Neural-network predictions for known or invented materials (not simulated directly).

ML-DFT-HSE06 run on CsAlPoO4 in Pna21, #33, B substitutional on Po (remark: further charges may be stable) finished: trap level Et − Ev (0/−) = 1.86 eV
ML-r2SCAN+rVV10 with HSE06 band edges run on BaB2Se4 in Cc, #9, K substitutional on Ba (remark: further charges may be stable) finished: trap level Et − Ev (0/−) = 0.52 eV
ML-r2SCAN with HSE06 band edges run on CuAlW2N4 in Pnnm, #58, Cu-on-W antisite defect (remark: further charges may be stable) finished: trap level Et − Ev (0/−) = 0.20 eV
ML-r2SCAN+rVV10 with HSE06 band edges run on ordered Hg0.5Cd0.5Se0.5S0.5 in R3m, #160, Li substitutional on Hg (remark: further charges may be stable) finished: trap level Et − Ev (0/−) = 0.02 eV
ML-r2SCAN with HSE06 band edges run on LaSeF in P63/mmc, #194, Al substitutional on La (remark: further charges may be stable) finished: trap level Et − Ev (0/−) = 2.57 eV
ML-r2SCAN with HSE06 band edges run on C2H18N18 in P-1, #2, missing N atom (remark: further charges may be stable) finished: trap level Et − Ev (0/−) = 4.15 eV
ML-r2SCAN+rVV10 with HSE06 band edges run on Ag2CdGeTe2Se2 in C2, #5, F substitutional on Te (remark: further charges may be stable) finished: trap level Et − Ev (0/−) = 0.63 eV
ML-DD-RSH-CAM run on NaSrSbSe3 in P1, #1, missing Se atom (remark: further charges may be stable) finished: trap level Et − Ev (0/−) = 2.09 eV
ML-DFT-HSE06 run on BaAu2O4 in I41/a, #88, N substitutional on O (remark: further charges may be stable) finished: trap level Et − Ev (0/−) = 2.44 eV
ML-r2SCAN+rVV10 with HSE06 band edges run on Si3S7 in P-1, S vacancy (remark: further charges may be stable) finished: trap level Et − Ev (0/−) = 3.15 eV
ML-r2SCAN with HSE06 band edges run on MgGa2Te2Se2 in P-3m1, Ga vacancy (remark: further charges may be stable) finished: trap level Et − Ev (0/−) = 0.48 eV
ML-DD-RSH-CAM run on CaS in Pnma, Li on Ca's site (remark: further charges may be stable) finished: trap level Et − Ev (0/−) = 0.66 eV